Estimates, from a fitted model

For each compound: ML-estimated elastic stiffness constant C11 [GPa]; ML-estimated thermal conductivity [W/(cm K)]; ML-estimated formation enthalpy [eV/atom]; ML-estimated bulk modulus [GPa]; ML-estimated highest zone-center phonon frequency [cm^-1]
Cu0.99Au0.01 = 170 3.70 -0.01 141 253
C₀.₉₉B₀.₀₁ = 1000 13.0 -0.02 425 1385
Ge₇Mo₃ = 300 0.086 -0.15 163 287
Nb₀.₆₂Ta₀.₃₈ = 260 0.438 -0.05 179 217
I4/mmm BaSi2Ru2 = 180 0.173 -0.66 70 428
Co₀.₆S₁.₉₅Fe₀.₄ = 190 0.065 -0.52 105 434
Sr₃CoTa₂O₉ = 250 0.0230 -3.1 157 848
CsYbF4 = 80 0.0173 -3.9 41.8 456
CdSn = 60 0.63 -0.01 45.8 108
Ti₀.₉₇Zr₀.₀₃C₀.₉₃ = 506 0.387 -1.0 240 606
Gd₂Ag = 68 0.084 -0.22 47.6 121
Ba0.25Y0.15Cl2.75 = 16 0.0067 -1.2 10.3 458
Y₂Bi (I4/mmm, No. 139) = 100 0.073 -0.8 62 164
Ta0.86W0.14 = 300 0.426 -0.03 208 180
Li₀.₃Na₀.₇CaO₂ = 160 0.0403 -2.3 76 649
Tl₂SBr₆ = 25 0.0051 -0.49 18.8 316
NiS₀.₀₈O₀.₉₂ = 300 0.136 -1.2 182 509
Ca₀.₀₈₁Mg₀.₀₆₉Al₀.₇₆Ga₁.₁₄Fe₂.₉₂₅Si₃O₁₂ = 270 0.0307 -2.6 166 1013
Sr₃PdTi₁.₉₄Si₀.₀₆O₉ = 290 0.0372 -2.9 156 776
Mn₂.₄₃Fe₀.₄₇Ba₀.₀₀₆Ca₀.₁₁₄Al₁.₉₈Si₃O₁₂ = 310 0.0427 -2.9 178 1010
TlH = 35 0.199 0.23 19.0 966
Pt₀.₆Rh₀.₄ = 400 0.85 0.00 272 214
Mo₀.₄₄V₀.₅₆ = 350 0.68 -0.11 218 308
CaGe₁₂Ru₄ = 210 0.0298 -0.29 129 302
Ir₀.₉₃Ti₀.₀₇O₂ = 380 0.67 -1.0 298 792
MoOTa = 460 0.216 -1.3 269 501
Fe₀.₆₄Cr₁.₃₆O₃ = 310 0.095 -2.2 198 699
Mg₃Al₂Ge₃O₁₂ = 270 0.0430 -2.7 161 913
hafnium monoxide = 400 0.126 -2.8 226 474
K₀.₇₅Cs₀.₂₅Br = 34 0.0169 -2.0 14.5 120
PrFe₂Ge₂C = 230 0.0328 -0.41 135 530
CeCo₄Sn₁₂ = 160 0.083 -0.23 87 240